CsAc5Se8 (I-4)
functional: ML-r²SCAN
electron mass (in the ab plane): 0.63 m_e